These calculated values have been blurred a little, so none is exact

According to approximate HSE06, a F–B defect pair (F(O)–B(Be)) in wurtzite BeO (P6₃mc, hexagonal) (remark: B_Be–F_O(-3) can rearrange into a lower defect; B_Be–F_O can rearrange into a lower defect) has a binding energy (positive if bound) for (B(Be)–F(O))³⁻ formed from B(Be)²⁻ + F(O)⁻ of 2.49 eV.
According to approximate HSE06, In on Ga's site next to a vacancy of Ga in wurtzite GaN (P63mc) (remark: In_Ga–v_Ga can rearrange into a lower defect) has a binding energy (positive if bound) for (In(Ga)–Vac(Ga))²⁻ formed from In(Ga)⁰ + Vac(Ga)²⁻ of -0.02 eV.
According to approximate r2SCAN, Mnᵢ diffusion in anatase TiO₂ (3+ charge state, unpaired electrons: 4) has a migration barrier for 3D diffusion of 0.65 eV.
According to approximate HSE06, a H–B defect pair (Hᵢ–B(C)) in beta-SiC has a charge-state transition level (+/0) referenced to the VBM of -0.06 eV.
According to approximate HSE06, a H–S defect pair (Hᵢ–S(O)) in α-quartz SiO₂ (remark: the host may rearrange around S_O–H_i(+2)) has a charge-state transition level (2+/+) referenced to the VBM of 0.25 eV.
According to approximate HSE06, a Te–As defect pair (Te(Si)–As(Si)) in Si has a charge-state transition level (2+/+) under the CBM of 1.55 eV.
At the approximate HSE06 level, F on O's site next to a vacancy of O in cubic Sc2O3 (Ia-3) shows a binding energy (positive if bound) for (F(O)–Vac(O))³⁻ formed from F(O)⁻ + Vac(O)⁻ + e⁻ of -0.11 eV.
At the approximate HSE06 level, a vacancy–N defect pair (Vac(Sn)–N(O)) in α-SnO (P4/nmm, tetragonal) shows a binding energy (positive if bound) for Fermi energy at the valence band edge of -0.65 eV.
According to approximate HSE06, a Si–Si defect pair (Si(Hf)–Si(Hf)) in monoclinic HfO₂ (remark: some electrons of Si_Hf–Si_Hf(-4) may be the host's own; Si_Hf–Si_Hf(-4) may not be converged; some electrons of Si_Hf(-2) may be the host's own) has a binding energy (positive if bound) for (Si(Hf)–Si(Hf))⁴⁻ formed from Si(Hf)²⁻ + Si(Hf)²⁻ of -0.52 eV.
At the approximate HSE06 level, an Y–Sr defect pair (Y(Hf)–Sr(Hf)) in HfZrO₄ (hafnium zirconium oxide) (Pc, monoclinic) (alloy in an ordered configuration) shows a binding energy (positive if bound) for (Sr(Hf)–Y(Hf))⁻ formed from Sr(Hf)⁰ + Y(Hf)⁻ of -0.1 eV.
At the approximate HSE06 level, Vac(O)-mediated C(O) diffusion in rutile GeO₂ (neutral charge state, unpaired electrons: 2) (remark: In HSE06 the form with 0 unpaired electrons is 0.08 eV lower, and its own barrier is 2.84 eV) shows a migration barrier for 3D diffusion of 3.1 eV.
According to approximate HSE06, a Si–Cl defect pair (Si(Zn)–Cl(O)) in ZnO (zinc oxide) has a binding energy (positive if bound) for Fermi energy at mid-gap of -1.49 eV.
According to approximate HSE06, a Mg–B defect pair (Mg(C)–B(C)) in C (Fd3̄m, cubic) has a binding energy (positive if bound) for neutral pair from neutral constituents of 3.24 eV.
At the approximate HSE06 level, B on Si's site next to Hf on Si's site in beta-Si3N4 (P63/m) shows a binding energy (positive if bound) for (B(Si)–Hf(Si))⁰ formed from B(Si)⁰ + Hf(Si)⁰ of 0.48 eV.
At the approximate HSE06 level, a Ga–Cu defect pair (Ga(As)–Cu(Ga)) in GaAs (gallium arsenide) (remark: Cu_Ga–Ga_As can rearrange into a lower defect) shows a binding energy (positive if bound) for (Cu(Ga)–Ga(As))⁻ formed from Cu(Ga)⁻ + Ga(As)⁰ of 0.96 eV.
According to approximate HSE06, a vacancy–N defect pair (Vac(In)–N(O)) in bixbyite In₂O₃ has a binding energy (positive if bound) for (N(O)–Vac(In))²⁺ formed from N(O)²⁺ + Vac(In)⁰ of 5.66 eV.